Machine-learning estimates for materials that may not exist.

At the ML-r2SCAN + spin-orbit coupling level, MgTi4BeO10 [Fdd2] shows a valence spin splitting coefficient α of 0.0434 eV Å.
At the ML-r2SCAN + spin-orbit coupling level, C24H22Ag2I2N4 [P-1] shows a valence spin splitting coefficient α of 0.0000 eV Å.
According to ML-r2SCAN + spin-orbit coupling, SrZnCr2O8 [R-3] has a valence spin splitting coefficient α of 0.0000 eV Å.
According to ML-r2SCAN + spin-orbit coupling, Ni2(SbO4)(OH) [P6/mcc] has a valence spin splitting coefficient α of 0.0000 eV Å.
At the ML-r2SCAN + spin-orbit coupling level, C16H15N3O4 [P-1] shows a valence spin splitting coefficient α of 0.0000 eV Å.
At the ML-r2SCAN + spin-orbit coupling level, Ag2MnSiSe4 [Pmn21] shows a valence spin splitting coefficient α of 0.1249 eV Å.
At the ML-r2SCAN + spin-orbit coupling level, Rb3Ba2USe6 [C2/m] shows a valence spin splitting coefficient α of 0.0000 eV Å.
At the ML-r2SCAN + spin-orbit coupling level, Cs2KInAs2 [Ibam] shows a valence spin splitting coefficient α of 0.0000 eV Å.
At the ML-r2SCAN + spin-orbit coupling level, BaScLiS3 [P21/m] shows a valence spin splitting coefficient α of 0.0000 eV Å.
At the ML-r2SCAN + spin-orbit coupling level, Sm3(BO3)S3 [P-1] shows a valence spin splitting coefficient α of 0.0000 eV Å.
At the ML-r2SCAN + spin-orbit coupling level, RbNaW2Br4Cl4O2 [C2] shows a valence spin splitting coefficient α of 0.1260 eV Å.
According to ML-r2SCAN + spin-orbit coupling, Li2LaYS4 [C2] has a valence spin splitting coefficient α of 0.0661 eV Å.
According to ML-r2SCAN + spin-orbit coupling, PbYBrF2 [P21/m] has a valence spin splitting coefficient α of 0.0000 eV Å.
According to ML-r2SCAN + spin-orbit coupling, CuAlPoSe [I212121] has a valence spin splitting coefficient α of 0.1775 eV Å.
At the ML-r2SCAN + spin-orbit coupling level, K2SrCaSb2 [P-4m2] shows a valence spin splitting coefficient α of 0.1128 eV Å.
According to ML-r2SCAN + spin-orbit coupling, Li3LaO4 [P42/mnm] has a valence spin splitting coefficient α of 0.0000 eV Å.
According to ML-r2SCAN + spin-orbit coupling, PbSi2B2O8 [Pnma] has a valence spin splitting coefficient α of 0.0000 eV Å.
According to ML-r2SCAN + spin-orbit coupling, C3H4OHf2Te [P-1] has a valence spin splitting coefficient α of 0.0000 eV Å.
According to ML-r2SCAN + spin-orbit coupling, PdGe11O24 [P-1] has a valence spin splitting coefficient α of 0.0000 eV Å.
At the ML-r2SCAN + spin-orbit coupling level, Zn3Ag2Hg3Sb2Se12 [P21/c] shows a valence spin splitting coefficient α of 0.0000 eV Å.
At the ML-r2SCAN + spin-orbit coupling level, K2LiInH6 [Fm-3m] shows a valence spin splitting coefficient α of 0.0000 eV Å.
At the ML-r2SCAN + spin-orbit coupling level, ZrNiAg2Pb4F16 [P21/c] shows a valence spin splitting coefficient α of 0.0000 eV Å.
According to ML-r2SCAN + spin-orbit coupling, GaRb(SeO4)2 [C2/m] has a valence spin splitting coefficient α of 0.0000 eV Å.
According to ML-r2SCAN + spin-orbit coupling, SrLaGa3S7 [P21] has a valence spin splitting coefficient α of 0.0858 eV Å.
At the ML-r2SCAN + spin-orbit coupling level, AgNbO3 (silver metaniobate) [C2] shows a valence spin splitting coefficient α of 0.1621 eV Å.
At the ML-r2SCAN + spin-orbit coupling level, Cs2PtH3 [C2/c] shows a valence spin splitting coefficient α of 0.0000 eV Å.
At the ML-r2SCAN + spin-orbit coupling level, Fr2LiRhCl6 [P-3m1] shows a valence spin splitting coefficient α of 0.0000 eV Å.
According to ML-r2SCAN + spin-orbit coupling, CoMnCr4S8 [F-43m] has a valence spin splitting coefficient α of 0.0136 eV Å.
According to ML-r2SCAN + spin-orbit coupling, NdCuCl4 [I41/a] has a valence spin splitting coefficient α of 0.0000 eV Å.
At the ML-r2SCAN + spin-orbit coupling level, C5H9NO6S [P-1] shows a valence spin splitting coefficient α of 0.0000 eV Å.
According to ML-r2SCAN + spin-orbit coupling, Ba7TiGe16S14N18 [R3] has a valence spin splitting coefficient α of 0.0745 eV Å.
At the ML-r2SCAN + spin-orbit coupling level, NaInSe2 [R-3m] shows a valence spin splitting coefficient α of 0.0000 eV Å.